Predictions of a model fitted to DFT for materials that may not exist (not simulated directly):

When cerium fluorosulfide (space group P63/mmc) is calculated with ML-r²SCAN+U, the CBM effective mass is 1.24 m_e.